1. Mn2O7Zn4 in Pnnm, T = 300 K: ML-r2SCAN+U median phonon group velocity (heat-carrying modes) 3.0 km s⁻¹
2. Hf2PS in R-3m: ML-r²SCAN speed of sound (transverse waves) 2.5 km s⁻¹
3. Cd2Cu3 in R-3m: ML-r²SCAN luminous transmittance of a 10 nm thick film 32 %
4. Ca3GeNi8 in R3m: ML-r²SCAN imaginary part of the dielectric function at 633 nm 18
5. Ga3In4Pd4 in Immm: ML-r²SCAN imaginary part of the dielectric function at 633 nm 21
6. Na2O9Se2V in P2_12_12_1: ML-r2SCAN+U shifted to the HSE06 gap optical absorption edge at 10 μm⁻¹ (direct transitions only) 5.5 eV
7. ordered Ca3Zn0.8Cd1.2Br3.2Cl4.8 in P-3m1: ML-r2SCAN+rVV10 shifted to the HSE06 gap refractive index nc at 589 nm 1.9
8. Cu2CdSnS4 (103)/GaAs (110) junction: ML-r2SCAN+rVV10 interface dipole potential 0.4 eV